Surrogate-model predictions

| formula | symmetry | system | functional | remark | result |
|---|---|---|---|---|---|
| SrMgSi | P4/nmm, no. 129 | neutral Si vacancy, Si-rich | ML-r²SCAN | - | E_f 2.46 eV |
| YInO₄ | P2/c, no. 13 | (013) face, from the bulk band edges | ML-HSE | - | ionization potential (IP) 7.21 eV |
| Gd₄NiTe₂ | Pnma, no. 62 | - | ML-r²SCAN | - | estimated band gap 0.00 eV |
| amorphous B₀.₇Dy₀.₃O₁.₅ on InGaP₂ | - | - | ML-r²SCAN with hybrid band edges | a learned potential made the glass; this method failed a lab check; 4f levels left out | conduction-band edge of the insulator above that of the semiconductor 3.24 eV |
| CuAu-I-type MnPt (001) on orthorhombic LaBO₃ (100) | - | - | ML-r²SCAN+rVV10 with HSE06 band edges | this method failed a lab check | barrier height Φ_Bn 2.47 eV |
| Zn₄Si₂Hg₂Ge₄Sb₃As₉ | Imm2, no. 44 | at 300 K | ML-r²SCAN+rVV10 | - | lattice thermal conductivity without isotope scattering 2.31 W m⁻¹ K⁻¹ |
| Sc₃Ir₂ | I4/mcm, no. 140 | (211) face | ML-RPBE | - | DFT-RPBE adsorption energy E_ads of N -1.58 eV |
| Y6MnO12 | R-3 | - | ML-r²SCAN | - | ω_p 0.79 eV |
| SrCuSbOS2 | P21/m | Cu migration by the vacancy mechanism, charge: 1, path: the easiest | ML-HSE06 on a learned potential's paths | - | migration energy barrier 0.38 eV |
| Ti3Rh7Zn2 | Pc | - | ML-r²SCAN | - | ω_p 2.76 eV |
| monolayer SnS2 on VN(100) | - | - | ML-r²SCAN+rVV10 with HSE06 band edges | this method failed a lab check | barrier height Φ_Bn 0.14 eV |
| NbPtSi in contact with AlN (10-10) | - | - | ML-r²SCAN with HSE06 band edges | this method failed a lab check | barrier height Φ_Bn 2.71 eV |
| amorphous Pr₂Sr₂O₅ on 4H-SiC | - | - | ML-r²SCAN with hybrid band edges | a learned potential made the glass; this method failed a lab check; 4f levels left out | conduction-band edge of the insulator above that of the semiconductor -0.48 eV |
| MgNi₃Al₂ | P6₄22, no. 181 | - | ML-r²SCAN | - | formation energy from the elements -0.44 eV atom⁻¹ |
| C₈H₉BO₅ | P-1, no. 2 | - | ML-r²SCAN | - | static relative permittivity 4.01 |
| La3Pt4Ga7 | C2/m | - | ML-r²SCAN+rVV10 | - | shear modulus μ 34.9 GPa |
| AlAs/In0.3125Al0.3125Ga0.375As0.125P0.875 on Ge(110) | - | - | ML-HSE06+SOC | this method failed a lab check | conduction-band edge of the second layer above that of the first layer 0.17 eV |
| C₆H₁₄N₂O₁₀ | P-1, no. 2 | - | ML-r²SCAN+rVV10 | - | hole effective mass 9.2 m₀ |
| Ge₃Mo₂O₁₂ | P2₁/c, no. 14 | migration of the Mo vacancy, ion charge: 2, path: the easiest | ML-r²SCAN on a learned potential's paths | - | migration energy barrier 2.74 eV |
| MgAlAsSe | R3m, no. 160 | - | ML-r²SCAN+rVV10 | - | formation energy from the elements -0.97 eV atom⁻¹ |
| MnSbAsSe | P2₁, no. 4 | - | ML-r²SCAN+rVV10 | - | formation energy from the elements -0.34 eV atom⁻¹ |
| a-Si₀.₅₂Mg₀.₃₆Al₀.₁₂O₁.₅₈ | - | - | ML-HSE | a learned potential made the glass | estimated gap with tail states 5.44 eV |
| Si3PClO4F10 | P-1 | - | ML-r²SCAN+rVV10 | - | formation energy from the elements -2.80 eV atom⁻¹ |
| BaLa₂ | I4₁/amd, no. 141 | - | ML-r²SCAN | - | bulk resistivity at room temperature 125 micro-ohm cm |
| cubic ZnS (110)/cubic MgS (100) interface, lattice match 2 | - | - | ML-r²SCAN+rVV10 | this method failed a lab check | W_sep 0.37 J/m^2 |
| Cu₆CoMn₃O₁₀ | P1, no. 1 | - | ML-HSE | - | estimated band gap 1.29 eV |
| TiAsS₂ | P-3m1, no. 164 | titanium–sulfur anti-site defect pair, charge: 0 | ML-r²SCAN+rVV10 | - | energy required to interchange two atoms on nearby lattice sites 5.49 eV |
| ζ-Fe2N-type W₂C (101) on tetragonal Ca₄As₂O (101), lattice match 3 | - | - | ML-r²SCAN+rVV10 with HSE06 band edges | this method failed a lab check | barrier height Φ_Bn 0.47 eV |
| BaSr₂Mg₆MoN₈ | P3m1, no. 156 | - | ML-r²SCAN | - | formation energy from the elements -0.91 eV atom⁻¹ |
| In₀.₆₂₅Al₀.₃₇₅As₀.₈₁₂₅Sb₀.₁₈₇₅–InGaAs (87.5% In) heterointerface, coherently strained to (001)-oriented GaAs | - | - | ML-HSE06+SOC | this method failed a lab check | valence-band edge of the first layer above that of the second layer 0.06 eV |
| In₆Al₇ | R-3m, no. 166 | (20-25) face | ML-r²SCAN | - | surface energy 0.53 J/m^2 |
| dinitrogen trioxide | Cc, no. 9 | (010) face | ML-r²SCAN+rVV10 | - | ionization potential (IP) 7.50 eV |